Machine-learning estimates, not calculations

At the ML-predicted HSE06 level, the nearest-neighbour pair of Se substituting for Te and the Ca_Zn substitutional defect in zinc-blende ZnTe shows a binding energy of the complex formed via Ca_Zn(0) + Se_Te(0) → Ca_Zn–Se_Te(0) of 0.3 eV.
According to surrogate HSE06, an Ag atom occupying a Si site next to an extra, interstitial Ni atom in silicon has a binding energy for all-neutral constituents of 0.8 eV.
At the ML-predicted HSE06 level, La at a Zr site next to Li replacing a Hf atom in HfZrO4 (space group Pc) (an ordered alloy) shows a complex binding energy with E_F at the host's own trapped hole's level of 1.32 eV.
According to ML-HSE06, Li on Zr's site next to Sr on Zr's site in monoclinic ZrO2 has a binding energy (positive if they attract) (Fermi level at the host's own trapped hole's level) of 0.67 eV.
According to estimated HSE06, a lanthanum atom occupying an aluminum site paired with a tin atom occupying an aluminum site in alpha-Al2O3 (space group R-3c) has a binding energy of the pair in charge state +3 of -0.4 eV.
According to ML-estimated HSE06, the Cl interstitial immediately neighbouring a single Re atom replacing Be in wurtzite BeO has a binding energy (positive if they attract) (Re_Be(+2) + Cl_i(+1) → Re_Be–Cl_i(+3)) of -1.34 eV.
According to surrogate HSE06, a nearest-neighbor pair of an extra, interstitial Cr atom and Si at a Cu site in cuprite Cu2O has a binding energy evaluated at mid-gap of 0.77 eV.
At the surrogate HSE06 level, a single Sn atom replacing B next to the Be-on-B substitution in bulk hexagonal BN shows an energy lowering upon pairing, Be_B(-1) + Sn_B(+1) → Be_B–Sn_B(0) of 1.16 eV.